Rough figures, taken from calculations and perturbed at random

1. orthorhombic hafnia (space group Pca2₁), defect pair of a substitutional Si impurity at the Hf site and a substitutional Zr impurity at the Hf site (Si_Hf–Zr_Hf): approximate HSE binding energy of the complex for Si_Hf¹⁺ + Zr_Hf⁰ -> (Si_Hf–Zr_Hf)¹⁺ (isolated defects minus complex) 0.44 eV